RbNi2P2 [I4/mmm], (112) surface by ML-r²SCAN => electron work function 3.4 eV